Learned estimates of DFT results for known or invented materials (not simulated directly)

When scandium zirconium telluride (ScZrTe₃) (C2/m) is calculated with ML-r2SCAN+rVV10, the smallest principal plasma frequency is 2.20 eV. We ran ML-r²SCAN on yttrium chromium rhodium silicide (Y₂CrRh₅Si₂) (P4/mbm) and found that its smallest principal plasma frequency is 1.43 eV. We ran ML-r²SCAN on Np2UB4C2 (Cm) and found that its smallest principal plasma frequency is 1.26 eV. We ran ML-r²SCAN on the Y-Rh-Zn compound Y₅Rh₄Zn (P4/mmm) and found that its smallest principal plasma frequency is 3.75 eV. We ran ML-r²SCAN on Ti5Ni4Ag (P4/mmm) and found that its smallest principal plasma frequency is 2.72 eV. When the Ti-Mn-Ru compound Ti₂Mn₃Ru (P6₃/mmc) is calculated with ML-r²SCAN, the smallest principal plasma frequency is 1.54 eV. When Mg5Al8Ga12Si5 (Cm) is calculated with ML-r²SCAN, the smallest principal plasma frequency is 3.21 eV. When the Y-Zn-Al compound Y₃ZnAl₃ (C2/m) is calculated with ML-r²SCAN, the smallest principal plasma frequency is 1.89 eV. When Ta₃C₂O₂ (R3̄m) is calculated with ML-r²SCAN, the smallest principal plasma frequency is 1.18 eV. When ZrSc3V2Ni6 (Pnma) is calculated with ML-r²SCAN, the smallest principal plasma frequency is 1.80 eV. When Th3In3ReC7 (Cmmm) is calculated with ML-r²SCAN, the smallest principal plasma frequency is 1.48 eV. We ran ML-r²SCAN on zirconium aluminum nitride (Zr₄AlN₂) (Cmcm) and found that its smallest principal plasma frequency is 2.16 eV.